Estimates, from a fitted model

Columns: ML-estimated Debye temperature [kelvin]; ML-estimated bulk modulus [GPa]; ML-estimated highest zone-center phonon frequency [cm⁻¹]; ML-estimated thermal conductivity κ [W/(m K)]; ML-estimated volume per atom [Å³]
Lu2CoAl8 intermetallic 441, 100, 370, 34.7, 17.47
Fe0.7Sb0.3 (iron antimonide) 281, 90, 260, 7.0, 14.88
Ba0.6375Sr0.2125Ir4As12 (barium strontium iridium arsenide) 301, 130, 290, 4.12, 19.09
SmSi2Os2 325, 160, 430, 24.2, 16.83
Fe0.9Ga0.1 (Im-3m) 408, 140, 320, 22.2, 12.20
GdAu2Si (gadolinium gold silicide) 189, 110, 260, 15.8, 19.12
YRe3Ge2 (yttrium rhenium germanide) 300, 190, 290, 7.2, 17.03
Na2Si2N2O 590, 79, 1100, 5.1, 13.03
Na2Te2P 172, 20, 370, 0.90, 29.5
LaMg0.97Pd0.03Ag intermetallic 184, 48, 210, 9.9, 25.9
SrVGe3 328, 79, 290, 2.78, 19.94
Ce4Lu3Ga27Ni2 intermetallic 288, 80, 270, 20.2, 18.71
Pb0.94Sr0.06Ge0.9Ti0.1O3 298, 68, 880, 1.27, 14.76
RhMgSb (rhodium magnesium antimonide) 299, 110, 260, 28.3, 19.26
Zr3Pt7 (P63/mmc) 278, 210, 190, 11.4, 16.59
Ir0.8554Ru0.0546Se2 239, 120, 270, 3.82, 19.25
HfAu2Sn intermetallic 160, 140, 130, 24.7, 18.85
Zr1.25Nd3.75Re24 intermetallic 247, 250, 250, 11.0, 16.98
ZrNb0.75Li0.25Cr 272, 120, 340, 12.4, 17.56
Zr5Ta3 163, 110, 210, 12.7, 21.1
DyCrGa4 intermetallic (Pbam, #55) 332, 90, 270, 15.6, 17.46
Ta2V2.62Si1.38 (tantalum vanadium silicide) 378, 200, 380, 14.0, 14.73
Tm3.06Ta17.34Mn5.7Ge3.9 (thulium tantalum manganese germanide) 299, 180, 320, 5.7, 17.27
Sm2SnAu2 213, 90, 160, 11.9, 23.9
Mg2.98Y0.02Sb2 (magnesium yttrium antimonide) 226, 39, 250, 1.60, 26.3
SrZr4Co2Au5 intermetallic 229, 130, 240, 4.54, 18.85
RuIr 454, 330, 200, 102, 13.76
Tm15Ir0.5La1.5S15 (thulium iridium lanthanum sulfide) 269, 100, 300, 14.1, 20.8
V0.06Ta0.94AlNi2 intermetallic 285, 190, 310, 11.6, 13.18
EuRe2Ni3 intermetallic 277, 170, 270, 15.0, 15.31
Ru(CoB)2 511, 280, 680, 20.0, 9.15
Ce3Ni intermetallic (Pnma, #62) 144, 27, 190, 1.24, 28.1